Machine-learning estimates, not calculations

Formula, System, Method, Charge-neutral pair binding energy [eV]
4H-SiC, nearest-neighbor pair of substitutional P on the Si sublattice and substitutional Cr on the C sublattice, surrogate HSE06, 1.72